{"compound": "Fe4O3(AsO4)2(10-2) surface", "space_group": "P-1", "system": "from the bulk band edges", "method": "ML-HSE06", "IP [eV]": 8.3}
{"compound": "AgGaCl4(11-20) surface", "space_group": "R3c", "system": "from the bulk band edges", "method": "ML-HSE06", "IP [eV]": 8.2}
{"compound": "NaNdThS4(10-1) surface", "space_group": "P2_1", "system": "from the bulk band edges", "method": "ML-r2SCAN+rVV10", "remark": "4f levels left out", "IP [eV]": 5.6}
{"compound": "Ba2P2O7(010) surface", "space_group": "C2/m", "system": "from the bulk band edges", "method": "ML-HSE06", "IP [eV]": 5.7}
{"compound": "NiGeO3(100) surface", "space_group": "P2_1/c", "system": "from the bulk band edges", "method": "ML-HSE06", "IP [eV]": 7.3}
{"compound": "Sr3Al2P4(110) surface", "space_group": "C2/c", "system": "from the bulk band edges", "method": "ML-HSE06", "IP [eV]": 3.8}
{"compound": "BaGd2F8", "space_group": "C2/m", "system": "(001) surface, from the bulk band edges", "method": "ML-r2SCAN", "IP [eV]": 8.4}
{"compound": "RbBi2Br7", "space_group": "P-1", "system": "(110) surface, from the bulk band edges", "method": "ML-HSE06", "IP [eV]": 7.3}
{"compound": "BaTiO3(10-14) surface", "space_group": "R-3c", "system": "from the bulk band edges", "method": "ML-HSE06", "IP [eV]": 6.8}
{"compound": "BaCdCl4", "space_group": "P2/m", "system": "(001) surface, from the bulk band edges", "method": "ML-HSE06", "IP [eV]": 8.3}
{"compound": "Cu3PbO3Cl(11-20) surface", "space_group": "R3m", "system": "from the bulk band edges", "method": "ML-r2SCAN", "IP [eV]": 4.7}
{"compound": "SrSO4(301) surface", "space_group": "Pnma", "system": "from the bulk band edges", "method": "ML-r2SCAN", "IP [eV]": 7.9}
{"compound": "ZnBe3O4", "space_group": "I-42m", "system": "(102) surface, from the bulk band edges", "method": "ML-HSE06", "IP [eV]": 7.6}
{"compound": "CaLu2O4(101) surface", "space_group": "Pnma", "system": "from the bulk band edges", "method": "ML-r2SCAN", "IP [eV]": 5.7}
{"compound": "B6P(10-11) surface", "space_group": "R-3m", "system": "from the bulk band edges", "method": "ML-HSE06", "IP [eV]": 7.1}
{"compound": "Ca2Si2S6(100) surface", "space_group": "P2_1/c", "system": "from the bulk band edges", "method": "ML-r2SCAN", "IP [eV]": 6.2}